Approximate values from a learned model for known or invented materials.

Q: What does ML-r²SCAN give for Ca2Ga2O5 (Imma)?
A: The heat of formation is -2.60 eV/atom.